* amorphous SiO2/HfO2 stack with an oxide layer whose cations are 75% phosphorus and 25% lutetium: ML-r2SCAN (remark: a learned potential made the glass; this method failed a lab check; the HfO2 is largely crystalline) threshold voltage shift -0.378 V
* amorphous SiO2/HfO2 stack with an oxide layer whose cations are 75% radium and 25% scandium: ML-r2SCAN (remark: a learned potential made the glass; this method failed a lab check; the HfO2 is largely crystalline) threshold voltage shift -0.915 V
* amorphous SiO2/HfO2 stack with an oxide layer whose cations are 50% tin and 50% tellurium: ML-r2SCAN (remark: a learned potential made the glass; this method failed a lab check; the HfO2 is largely crystalline) threshold voltage shift -0.415 V
* amorphous SiO2/HfO2 with a mixed-oxide dipole layer (50% W, 50% Ce, 10.9×10¹⁴ cations/cm²): ML-r2SCAN (remark: a learned potential made the glass; this method failed a lab check; the HfO2 is largely crystalline) threshold voltage shift -0.463 V
* amorphous SiO2/HfO2 stack with an oxide layer whose cations are 50% dysprosium and 50% lithium: ML-r2SCAN (remark: a learned potential made the glass; this method failed a lab check; the HfO2 is largely crystalline) threshold voltage shift -0.677 V
* amorphous SiO2/HfO2 with a mixed-oxide dipole layer (50% Ce, 50% Y, 3.6×10¹⁴ cations/cm²): ML-r2SCAN (remark: a learned potential made the glass; this method failed a lab check; the HfO2 is largely crystalline) threshold voltage shift -0.450 V
* amorphous SiO2/HfO2 stack with an oxide layer whose cations are 75% scandium and 25% uranium: ML-r2SCAN (remark: a learned potential made the glass; this method failed a lab check; the HfO2 is largely crystalline) threshold voltage shift -0.141 V
* amorphous SiO2/HfO2 stack with an oxide layer whose cations are 75% calcium and 25% thulium: ML-r2SCAN (remark: a learned potential made the glass; this method failed a lab check; the HfO2 is largely crystalline) threshold voltage shift -0.739 V